Properties predicted by machine learning for real and hypothetical materials:

- YTi4N6 (Cmcm), (130) surface: ML-RPBE E_ads(S) from RPBE -1.11 eV
- Fm-3m SrS(100) on F-43m GaAs(100): ML-r²SCAN+rVV10 with HSE06 band edges valence band lineup (SrS measured from GaAs) -1.97 eV
- a-ZrO2–crystalline Ti3Ir interface: ML-r²SCAN (remark: a learned potential made the glass) unrelaxed Wad 4.70 J m⁻²
- AuAlCl4 (P-42c), Cl vacancy: ML-r²SCAN with HSE06 band edges (remark: further charges may be stable) trap level Et − Ev (−1/0) 1.82 eV
- amorphous germanium titanium oxynitride (Ge0.95Ti0.05O1.825N0.117): ML-r²SCAN (remark: a learned potential made the glass) ε(0) 6.41
- MnRu2 (Cmcm): ML-PBEsol G-modulus 174 GPa
- β-In0.25Ga1.75O3–β-Al1.25Ga0.75O3 heterointerface, strained to β-Al0.75In0.25GaO3 (001): an ML model of a dielectric-dependent hybrid + spin-orbit coupling (remark: this method failed a lab check) conduction band lineup (β-Al1.25Ga0.75O3 measured from β-In0.25Ga1.75O3) 1.26 eV
- AgCuPO4 (I-4): ML-r²SCAN estimated bandgap 0.72 eV